Properties predicted by machine learning for materials that may not exist (not calculations).

Ag(001) on top of Ti-terminated Ti5Si3(0001) / ML-r²SCAN+rVV10 (remark: this method failed a lab check) / separation work 2.40 J/m^2
Ti(0001) on Al-ended V2AlC(0001) (211 MAX structure) / ML-r²SCAN+rVV10 (remark: this method failed a lab check) / separation work 4.05 J/m^2
Al(111) on top of Al-terminated Ta2AlC(0001) / ML-r²SCAN+rVV10 (remark: this method failed a lab check) / separation work 2.47 J/m^2
Fe(110) on top of V-terminated V2AlC(0001) / ML-r²SCAN+rVV10 (remark: this method failed a lab check) / separation work 5.27 J/m^2
AgMg(110) on top of YVO4(110) / ML-r²SCAN+rVV10 (remark: this method failed a lab check) / separation work 0.89 J/m^2
RuAl(110) on HfSi(111) (FeB structure) / ML-r²SCAN+rVV10 (remark: this method failed a lab check) / separation work 3.79 J/m^2
K(110) on top of Li-terminated LiAlO2(101) / ML-r²SCAN+rVV10 (remark: this method failed a lab check) / separation work 0.38 J/m^2
Ag(111) on top of BaO(110) / ML-r²SCAN+rVV10 (remark: this method failed a lab check) / separation work 0.83 J/m^2
Sn(100) on BaO(001) (rock salt structure) / ML-r²SCAN+rVV10 (remark: this method failed a lab check) / separation work 0.72 J/m^2
Ni(111) on top of WO2(111) / ML-r²SCAN+rVV10 (remark: this method failed a lab check) / separation work 2.20 J/m^2
Pt(111) on top of TaN-terminated Ta2N(−12−11) / ML-r²SCAN+rVV10 (remark: this method failed a lab check) / separation work 5.07 J/m^2
TiN(001) on AlF3(11−20) (rhombohedral trifluoride structure) / ML-r²SCAN+rVV10 (remark: this method failed a lab check) / separation work 0.51 J/m^2
Sn(100) on top of Pd2Si(10−11) / ML-r²SCAN+rVV10 (remark: this method failed a lab check) / separation work 1.79 J/m^2
TiN(001) on top of YAlO3(100) / ML-r²SCAN+rVV10 (remark: this method failed a lab check) / separation work 1.34 J/m^2
Zn(0001) on MgWO4(010) (wolframite structure) / ML-r²SCAN+rVV10 (remark: this method failed a lab check) / separation work 0.44 J/m^2
Ru(0001) on top of B-terminated ZrB2(0001) / ML-r²SCAN+rVV10 (remark: this method failed a lab check) / separation work 5.66 J/m^2
Mo(110) on top of Al-terminated LiAlO2(101) / ML-r²SCAN+rVV10 (remark: this method failed a lab check) / separation work 2.06 J/m^2
Sc(0001) on top of LaAlO3(10−14) / ML-r²SCAN+rVV10 (remark: this method failed a lab check) / separation work 2.14 J/m^2
Ir(001) on top of Sr-terminated SrVO3(001) / ML-r²SCAN+rVV10 (remark: this method failed a lab check) / separation work 1.61 J/m^2
Cr(110) on top of Ta2C(01−11) / ML-r²SCAN+rVV10 (remark: this method failed a lab check) / separation work 4.01 J/m^2
Au(001) on top of Ti2N(110) / ML-r²SCAN+rVV10 (remark: this method failed a lab check) / separation work 3.49 J/m^2
Os(0001) on S-ended Ti2SC(0001) (211 MAX structure) / ML-r²SCAN+rVV10 (remark: this method failed a lab check) / separation work 2.41 J/m^2
Fe(110) on MoB2(01−12) (rhombohedral MoB2 structure) / ML-r²SCAN+rVV10 (remark: this method failed a lab check) / separation work 4.09 J/m^2
RuAl(110) on top of LiTaO3(10−10) / ML-r²SCAN+rVV10 (remark: this method failed a lab check) / separation work 1.33 J/m^2
Hf(0001) on LaOCl(001) (matlockite structure) / ML-r²SCAN+rVV10 (remark: this method failed a lab check) / separation work 0.84 J/m^2
Cr(110) on top of Sr-terminated SrHfO3(010) / ML-r²SCAN+rVV10 (remark: this method failed a lab check) / separation work 1.19 J/m^2
Pt(111) on top of Zr-terminated ZrB2(0001) / ML-r²SCAN+rVV10 (remark: this method failed a lab check) / separation work 5.99 J/m^2
Ca(001) on top of LiGaO2(010) / ML-r²SCAN+rVV10 (remark: this method failed a lab check) / separation work 1.97 J/m^2
Sn(100) on top of KBr(110) / ML-r²SCAN+rVV10 (remark: this method failed a lab check) / separation work 0.28 J/m^2
Ga(010) on top of PbWO4(101) / ML-r²SCAN+rVV10 (remark: this method failed a lab check) / separation work 0.50 J/m^2
Ca(001) on top of corundum-structured Al2O3(11−20) / ML-r²SCAN+rVV10 (remark: this method failed a lab check) / separation work 1.42 J/m^2
Rh(001) on top of PdSi(111) / ML-r²SCAN+rVV10 (remark: this method failed a lab check) / separation work 4.49 J/m^2